Th4Ra3BaTe12 in R3
functional: ML-r²SCAN
Tr(κL)/3 of the isotopically pure material at room temperature (BTE, r2SCAN functional): 0.6 W/mK

Zn8TeSe3S4 in P-4m2, for T = 300 K
functional: ML-r²SCAN+rVV10
isotope-pure lattice thermal conductivity (LTC): 13 W/mK

Li16CuAgP10 in Pc, temperature: 300
functional: ML-r²SCAN+rVV10
Tr(κL)/3 of the isotopically pure material at room temperature (BTE, r2SCAN functional): 1.5 W/mK

Mn4Ti3Sc8GeO24 in P2_1, for T = 300 K
functional: ML-r²SCAN+U
isotope-pure lattice thermal conductivity (LTC): 4 W/mK

AlGa7Sb8 in F-43m
functional: ML-r²SCAN+rVV10
Tr(κL)/3 of the isotopically pure material at room temperature (BTE, r2SCAN functional): 37 W/mK

UTiTl4S8 in P1, at 300 K
functional: ML-r²SCAN+rVV10
isotope-pure lattice thermal conductivity (LTC): 0.4 W/mK

Al2Zn3S6 in R3, for T = 300 K
functional: ML-r²SCAN
isotope-pure lattice thermal conductivity (LTC): 10 W/mK

Sr32SiSn7Sb32 in P1, at 300 K
functional: ML-r²SCAN+rVV10
isotope-pure lattice thermal conductivity (LTC): 0.8 W/mK

LiPr2Si2N4F3 in C2/m, for T = 300 K
functional: ML-r²SCAN
isotope-pure lattice thermal conductivity (LTC): 4 W/mK

GaCl3 in R-3, temperature: 300
functional: ML-r²SCAN+rVV10
Tr(κL)/3 of the isotopically pure material at room temperature (BTE, r2SCAN functional): 2.9 W/mK

PdNdKO3 in C2/m, for T = 300 K
functional: ML-r²SCAN
isotope-pure lattice thermal conductivity (LTC): 4 W/mK

Sr2Al(CO3)F5 in P21/c, at 300 K
functional: ML-r²SCAN
isotope-pure lattice thermal conductivity (LTC): 1.5 W/mK